Every entry in this file is a machine-learned estimate of what the listed functional would return, not a calculated or measured result. Some random noise has been added.

The predicted relaxed work of separation for Pt3Sn(111) in contact with Pd-ended delafossite-structured PdCoO2(0001) across an interface containing O at an areal density of 7.9 nm^-2 (remark: this method has passed no lab check, and failed one on pairs that react), using ML-predicted r2SCAN+rVV10, is 2.9 J m⁻².
Our ML-predicted HSE06 hybrid DFT estimate of the association energy (neutral defects, isolated defects minus complex) for the Al_i-Ti_i associate in red copper oxide (Pn-3m, cubic) is 1.4 eV.
The ML-predicted HSE06 hybrid DFT number for the Eb (neutral pair from neutral constituents, positive if bound) of a vacancy of Al next to Ga on La's site in rhombohedral LaAlO3 (R-3c) is 1.00 eV.
The ML-predicted r2SCAN+rVV10 prediction for the impurity-modified work of separation of La(111) in contact with anti-rutile-structured Ti2N(101) across an interface containing 7.0 atoms of Zr per square nanometre (remark: this method has passed no lab check, and failed one on pairs that react) is 2.3 J m⁻².
In ML-predicted HSE06 hybrid DFT, the cluster binding energy (isolated neutral vacancy and dopants minus the neutral cluster) associated with a single SiIn2V defect in germanium is 1.8 eV.
